Properties predicted by machine learning for known or invented materials.

When the GaAs1−xPx (x = 0.0625)/InxAl1−xAs (x = 0.6875) heterojunction grown on In0.125Al0.875As(001) is calculated with ML-HSE06+SOC (remark: this method failed a lab check), the VBM of GaAs0.9375P0.0625 relative to In0.6875Al0.3125As is 0.0 eV.
When the In0.5625Ga0.4375As0.75Sb0.25/In0.25Al0.75As0.1875Sb0.8125 heterojunction grown on GaSb(001) is calculated with ML-HSE06+SOC (remark: this method failed a lab check), the VBM of In0.5625Ga0.4375As0.75Sb0.25 relative to In0.25Al0.75As0.1875Sb0.8125 is 0.0 eV.
We ran ML-HSE06+SOC on the InP1−xSbx (x = 0.875)/In0.4375Al0.5625As0.125Sb0.875 heterojunction grown on InP0.125Sb0.875(110) (remark: this method failed a lab check) and found that its VBM of InP0.125Sb0.875 relative to In0.4375Al0.5625As0.125Sb0.875 is 0.1 eV.
When the gallium phosphide/ZnSe1−xTex (x = 0.25) heterojunction grown on GaAs(001) is calculated with ML-HSE06+SOC (remark: this method failed a lab check), the VBM of GaP relative to ZnSe0.75Te0.25 is 0.1 eV.